Machine-learning estimates, not calculations

Within ML-estimated HSE06, a single F atom replacing N next to the Zr_Ga substitutional defect in wurtzite GaN is found to have a binding energy with the Fermi level at the valence band's top of -1.03 eV. One Na atom in an interstitial position in the first coordination shell of the Si vacancy in diamond cubic Si (space group Fd-3m) was studied in ML-estimated HSE06, where its binding energy in the neutral charge state equals 1.45 eV. Within estimated HSE06, phosphorus substituting for oxygen paired with sulfur in place of one oxygen atom in alpha-Al2O3 (space group R-3c) is found to have a binding energy in the neutral charge state of 0.6 eV. Within estimated HSE06, the Be_C substitutional defect and Sc on the Si sublattice on neighbouring sites in 4H-SiC is found to have an energy lowering upon pairing, Be_C(-1) + Sc_Si(-1) → Be_C–Sc_Si(-2) of -0.08 eV.